Surrogate-model predictions for known or invented materials (not simulated directly).

tetragonal Ca5Ag2Au in No. 140 / ML-r2SCAN / R(650 nm): 73 %
Sr6Th18Co4Sn6Rh3 in R-3m / ML-r2SCAN / Young modulus: 73 GPa